Estimates for ideal, clean interfaces

| crystal | method | remark | work of separation [J/m²] |
|---|---|---|---|
| L12 HfIr3 (100)/L12 Ni3Si (100) interface | ML-r2SCAN+rVV10 | - | 5.46 |
| fcc Pd (110)/antifluorite Mg2Si (110) interface | ML-r2SCAN+rVV10 | this method failed a lab check: work of separation | 3.68 |
| hexagonal LiO (0001)/half-Heusler DyNiSb (110) interface | ML-r2SCAN+rVV10 | - | 3.14 |
| wurtz-stannite AgCd2GaS4 (100)/cubic MgTe2 (110) interface | ML-r2SCAN+rVV10 | - | 0.64 |
| R-3m CaCN2(01-12) on R-3 La4Ti3O12(01-12) | ML-r2SCAN+rVV10 | - | 0.84 |
| orthorhombic Ru5Si3 (100)/tetragonal ZrSiSe (001) interface | ML-r2SCAN+rVV10 | - | 1.55 |
| fcc Ac (111)/cubic BAs (111)A interface | ML-r2SCAN+rVV10 | this method failed a lab check: work of separation | 2.26 |
| tetragonal ZrH2 (112)/spinel ZnCr2O4 (110) interface | ML-r2SCAN+rVV10 | this method failed a lab check: work of separation | 2.4 |
| hexagonal LaGa2 (10-12)/CsCl-type NdZn (110) interface | ML-r2SCAN+rVV10 | - | 1.97 |
| CoAl (110)–SnO (001) interface | ML-r2SCAN+rVV10 | this method failed a lab check: a work of adhesion's change between two substrates | 1.41 |
| stannite Cu2CdGeTe4 (110)/cubic NbRuSb (110) interface | ML-r2SCAN+rVV10 | - | 1.6 |
| cubic Nb3Pt (110)/monoclinic HfSe3 (001) interface | ML-r2SCAN+rVV10 | this method failed a lab check: work of separation | 2.58 |
| Fm-3m TiC(100) on I-4 Cu2ZnGeTe4(001) | ML-r2SCAN+rVV10 | this method failed a lab check: work of separation | 1.16 |
| fcc Th (100)/tetragonal Cr5B3 (101) interface | ML-r2SCAN+rVV10 | - | 4.05 |
| fcc Ag (100)/orthorhombic Sr2PdO3 (001) interface | ML-r2SCAN+rVV10 | this method failed a lab check: work of separation | 0.74 |
| Pm-3m Ni3Si(100) on Fm-3m AgCl(100) | ML-r2SCAN+rVV10 | this method failed a lab check: work of separation | 1.71 |
| L10 MnPt (101)/palmierite-type Sr3V2O8 (0001) interface | ML-r2SCAN+rVV10 | this method failed a lab check: work of separation | 1 |
| R-3m LiPb(11-20) on Fm-3m Ag(111) | ML-r2SCAN+rVV10 | - | 1.33 |
| P6/mmm YGa2(11-20) on R-3m Bi2Te2S(0001) | ML-r2SCAN+rVV10 | this method failed a lab check: work of separation | 0.73 |
| tetragonal CuInS2 (110)/α-SrTa2O6 (100) interface | ML-r2SCAN+rVV10 | - | 0.97 |
| Ce (111)–BaO-terminated BaTiO3 (001) interface | ML-r2SCAN+rVV10 | this method failed a lab check: a work of adhesion's change between two substrates | 1.1 |
| rutile RuO2 (101)/hexagonal WSe2 (0001) interface | ML-r2SCAN+rVV10 | this method failed a lab check: work of separation | 0.45 |
| Cu3Au (111)–Pb-terminated PbTiO3 (100) interface | ML-r2SCAN+rVV10 | this method failed a lab check: a work of adhesion's change between two substrates | 0.75 |
| orthorhombic ZrSi (010)/cubic ScSb (100) interface | ML-r2SCAN+rVV10 | - | 1.27 |